# Surrogate-model predictions for known or invented materials (not simulated directly)

BaMg$_2$Zn$_2$Ge$_2$ in R$\bar{3}$m by ML-DFT (r2SCAN) -> minimum plasma frequency 2.72 eV
ScHfAlSi3 in Amm2 by ML-DFT (r2SCAN) -> minimum plasma frequency 3.43 eV
Ti$_2$NbPd in P$\bar{3}$1m by ML-DFT (r2SCAN) -> minimum plasma frequency 3.71 eV
YSc$_2$GaRh in P4/mmm by ML-DFT (r2SCAN) -> minimum plasma frequency 3.18 eV
HfInTa in P2/m by ML-DFT (r2SCAN) -> minimum plasma frequency 2.48 eV
RbAg$_3$Au$_2$ in P6/mmm by ML-DFT (r2SCAN) -> minimum plasma frequency 4.69 eV
Re6Al7 in R-3m by ML-DFT (r2SCAN) -> minimum plasma frequency 2.66 eV
Mg$_3$Ag$_3$AsIr in Pbcn by ML-DFT (r2SCAN) -> minimum plasma frequency 3.47 eV
PtNb$_8$ in I4/mmm by ML-DFT (r2SCAN) -> minimum plasma frequency 4.65 eV
UFeSb2 in P4/nmm by ML-DFT (r2SCAN) -> minimum plasma frequency 1.53 eV
TiMoAl$_6$ in P4/mmm by ML-DFT (r2SCAN) -> minimum plasma frequency 1.89 eV
HfPdGa$_2$P in I4mm by ML-DFT (r2SCAN) -> minimum plasma frequency 2.61 eV